Formula  Symmetry  Case  Theory  Remark  Result
a-Sn<sub>0.24</sub>As<sub>0.14</sub>Se<sub>0.21</sub>S<sub>0.41</sub>  -  -  ML-r2SCAN+rVV10  a learned potential made the glass  formation energy per atom -0.20 eV per atom
rhombohedral GaF<sub>3</sub>(0001) covered by cubic Co<sub>2</sub>MnSi(110)  -  -  ML-r2SCAN+rVV10 with HSE06 band edges  this method failed a lab check  electron Schottky barrier 2.08 eV
BeCrLuTe<sub>4</sub>(112) surface  Imma  -  ML-r2SCAN meta-GGA  -  IP 5.12 eV
N<sub>12</sub>Sc<sub>3</sub>Sm<sub>10</sub>Y<sub>5</sub>(010) surface  C222  -  ML-GGA-PBEsol  -  workfunction 2.81 eV
Ni<sub>2</sub>PdPt<sub>2</sub>  R-3m  -  ML-r2SCAN meta-GGA  -  Drude plasma energy ħΩ_p 6.34 eV
Nb<sub>3</sub>Ta(100) surface  Pm-3n  -  ML-r2SCAN meta-GGA  -  workfunction 3.83 eV
InGaP (In fraction 0.3125)/In<sub>0.25</sub>Al<sub>0.25</sub>Ga<sub>0.5</sub>As<sub>0.0625</sub>P<sub>0.9375</sub> heterojunction, strained to GaAs<sub>0.375</sub>P<sub>0.625</sub> (001)  -  -  ML-HSE06 + SOC  this method failed a lab check  electron barrier from In<sub>0.3125</sub>Ga<sub>0.6875</sub>P into In<sub>0.25</sub>Al<sub>0.25</sub>Ga<sub>0.5</sub>As<sub>0.0625</sub>P<sub>0.9375</sub> -0.11 eV
B<sub>6</sub>CoIn<sub>5</sub>O<sub>18</sub>(-115) surface  P-1  -  an ML model of the study of adsorption in HSE06 (starting from r2SCAN's structures)  -  E<sub>ad</sub> of H using HSE06 -1.58 eV
double perovskite CoO<sub>6</sub>Sr<sub>2</sub>U  -  -  ML-r2SCAN+U and HSE06  -  ε(0) 15.3
Au<sub>7</sub>InIr<sub>9</sub>Nb<sub>2</sub>  Pnma  -  ML-r2SCAN meta-GGA  -  formation energy per atom -0.14 eV per atom
Ta4Sn2N  Pbam  (010) surface  ML-r2SCAN meta-GGA  -  E<sub>surf</sub> 1.65 J/m²
B<sub>4</sub>Rh<sub>10</sub>Si<sub>6</sub>Sm<sub>5</sub>(015) surface  Amm2  -  ML-RPBE  -  N adsorption energy (RPBE) -0.89 eV
Mn  I-43m  Sb as a dilute alloying solute  ML-r2SCAN meta-GGA  -  solution energy E<sub>sol</sub> (elemental solute reference) -0.29 eV
TaC(100)/Bi<sub>2</sub>Se<sub>3</sub> monolayer contact  -  -  ML-r2SCAN+rVV10  -  ideal work of separation (unrelaxed) 0.73 J/m²
C4H8N2O3  P21/c  (001) surface, from the bulk band edges  ML-r2SCAN+U  -  IP 6.33 eV
Cd<sub>3</sub>F<sub>10</sub>Tl<sub>4</sub>  I4/mmm  -  ML-r2SCAN meta-GGA  -  hole effective mass 2.55 m0
a-Si<sub>0.51</sub>Al<sub>0.42</sub>Ga<sub>0.07</sub>O<sub>1.755</sub>  -  -  ML-r2SCAN with HSE06's shift  a learned potential made the glass; this method failed a lab check  predicted Tauc bandgap E<sub>g</sub> 5.74 eV
a-ZrO<sub>2</sub> with a MgSi overlayer  -  -  ML-r2SCAN meta-GGA  a learned potential made the glass  work of separation W<sub>sep</sub> without relaxation 2.38 J/m²
Mg<sub>4</sub>O<sub>15</sub>Sr<sub>2</sub>Te<sub>3</sub>  P-1  -  ML-HSE06+D3  -  formation energy per atom -2.12 eV per atom
AlN(10-10)/CoGa interface  -  -  ML-r2SCAN meta-GGA  -  areal energy density of the interface 1.95 J/m²
Ta(110) on a SrO(001) substrate  -  -  ML-r2SCAN+rVV10 with HSE06 band edges  -  electron Schottky barrier 0.60 eV
Bi<sub>4</sub>In<sub>2</sub>Mg<sub>2</sub>SiY<sub>5</sub>  R-3m  -  ML-r2SCAN+rVV10  -  formation energy per atom -0.73 eV per atom
Ca<sub>3</sub>H<sub>6</sub>K<sub>12</sub>Na<sub>3</sub>NiPd<sub>2</sub>  F-43m  -  ML-r2SCAN meta-GGA  -  rigidity modulus 5.8 GPa
amorphous S91Mg9 oxide  -  -  ML-r2SCAN+rVV10  a learned potential made the glass  Young's modulus of elasticity 41.3 GPa